Surrogate-model predictions:

- ZrCoGa (P-62m): ML-DFT-r2SCAN energy of formation -0.51 eV/atom
- Cu(001)/Nb-terminated Nb2AlC(0001) (211 MAX structure): ML-r2SCAN+rVV10 (remark: this method failed a lab check) work of separation 4.33 J/m²